Estimates, from a fitted model

# ML-estimated linear thermal expansion coefficient [10⁻⁶/K]; ML-estimated enthalpy of formation [eV/atom]; ML-estimated bulk modulus K [GPa]
KTa0.7Nb0.3O3 = 7.4 -2.9 160
In0.03Cr1.97O3 = 7.2 -2.3 230
Co2Sn0.97Bi0.03 = 13.5 0.00 160
Sn2SeB = 10.8 -0.20 58
MoYb3 = 18.2 0.03 36
Ba2TmNbO6 = 7.7 -3.5 150
CaIn2Mo2O8 = 8.5 -2.2 140
CoC2 = 7.3 0.29 260
SmRu2CN = 7.9 -0.55 200
MnCo(SiO3)2 = 9.4 -2.6 110
Ni0.28Cu0.72O = 11.3 -0.9 120
Fe0.02Os0.98 (P63/mmc) = 5.3 -0.03 410
V5Ir3 = 8.2 -0.40 260
Ti3AlOLi = 11.4 -1.1 130
TiPAgRh4O11 = 7.2 -1.6 180
Sr0.16Sm0.84Bi5 = 18.0 -0.36 47
Be3As2 = 11.1 -0.28 80
Mg3.49Y0.01Sb1.34Bi0.66 = 21.6 -0.43 41
cubic Sr0.3Sm0.7 (Fm-3m, No. 225) = 17.1 -0.01 22
Mo0.73V0.27 = 6.3 -0.10 240
Ba2Ga4Si4WO19 = 5.7 -2.8 90
TaFe1.728Mn0.192 = 8.7 -0.17 240
Sn2I = 21.6 -0.26 27
LiAlS2 = 9.0 -1.5 50
SrMg(SiO3)2 = 9.8 -3.3 100
Na2CoO2 = 22.1 -1.5 59
NbAs1.6Cu0.4 = 9.6 -0.54 140
SrMn5As4 = 17.1 -0.57 53
Pt3Ge = 11.4 -0.40 230
LaSiPd2 = 12.4 -0.9 100
GeNi2 = 14.7 -0.31 180
Ce2.45Sr0.55GaO6 = 9.6 -3.4 130